ML-r²SCAN+rVV10 predicts that the single-layer BiOBr/TiS2 interface has a unrelaxed work of separation of 0.23 J/m².
ML-r²SCAN+rVV10 predicts that the single-layer HfSe2/ZrSiSe interface has a unrelaxed work of separation of 0.26 J/m².